Machine-learning estimates, not calculations

ML-estimated HSE run on tetragonal SrTiO3 (space group I4/mcm), Ta on Ti's site next to W on Sr's site finished: E_bind for Ta_Ti (q = +1) + W_Sr (q = 0) → (Ta_Ti-W_Sr) (q = +1) (energy cost of separating the pair) = 0.1 eV
estimated HSE run on θ-aluminum(III) oxide (space group C2/m), vacancy-mediated niobium diffusion on the aluminum sublattice, q = -2 finished: migration barrier = 2.73 eV